Machine-learning estimates, not calculations

Task: estimate the surrogate HSE06 result for the N-Be pair (N_Ge–Be_Ge) in diamond-cubic germanium (Fd-3m, cubic).
Answer: E_b for neutral pair from neutral constituents (energy released on pairing) 1.34 eV

Task: estimate the surrogate HSE06 result for the Na-N pair (Na_Zr–N_O) in HfZrO4 (HZO) (Pc, monoclinic) (ordered alloy structure).
Answer: E_b for neutral pair from neutral constituents (energy released on pairing) 3.81 eV

Q: What does surrogate HSE06 give for N on B's site next to Zn on B's site in h-BN (P63/mmc)?
A: The E_b for N_B⁺¹ + Zn_B⁻¹ → (N_B–Zn_B)⁰ (energy released on pairing) is 1.92 eV.

Q: What does surrogate HSE06 give for the Be-Sc pair (Be_i–Sc_Si) in low quartz (silicon dioxide)?
A: The E_b for Sc_Si⁻¹ + Be_i⁰ → (Sc_Si–Be_i)⁻¹ (energy released on pairing) is 0.57 eV.